Estimates, from a fitted model

For each compound: ML-estimated band gap [electron-volts]; ML-estimated bulk modulus [GPa]; ML-estimated coefficient of thermal conductivity [W/(m K)]; ML-estimated enthalpy of formation [eV/atom]; ML-estimated maximum zone-centre phonon frequency [cm^-1]
MgSiAs1.98P0.02 | 1.87 67 9.9 -0.39 419
P1 Se1 Sm1 Zn1 | 1.64 69 2.30 -1.36 296
Ag2ZnSi0.9Ge0.1Te4 (space group #82) | 1.44 43 0.72 -0.23 352
BaLa2CdS5 | 2.64 58 0.97 -2.10 335
Br1 Er1 Se1 | 3.06 26 2.49 -2.13 213
iron copper oxide Fe1.96Cu0.04O3 | 2.20 210 10.2 -1.69 646
Cs1 I4 In1 O12 | 4.14 25 0.97 -0.74 815
CsGdCa0.5Zn0.5Te3 (space group #63) | 2.16 22 0.66 -1.46 198
Na2MnV1.84I0.16O7 | 1.96 62 1.75 -2.31 916
F2 | 6.13 4.0 2.33 -0.22 1108
Cs3Sb1.03Bi0.97Cl9 | 2.81 15 0.311 -1.59 311
NaLaO2 | 5.24 78 3.30 -2.96 446
sodium cesium yttrium sulfide Na0.5Cs0.5YS2 | 3.80 47 2.25 -2.14 295
Ca3MgBi4RuO12 | 1.74 78 1.30 -2.03 712
YTi0.9Rh0.1O3 | 1.40 170 2.81 -3.55 686
strontium magnesium silicide Sr0.2Mg1.8Si (space group #225) | 0.75 53 3.91 -0.28 301